Estimates for ideal, clean interfaces

ML-predicted r2SCAN+rVV10 predicts that Pm-3m ScPd3(111) deposited on Fm-3m ZrO2(111) (remark: this method failed a lab check: work of separation) has a work of separation of 1.43 J/m².

ML-predicted r2SCAN+rVV10 predicts that P63mc InN(10-10) deposited on I4/mmm SrO2(001) has a work of separation of 0.83 J/m².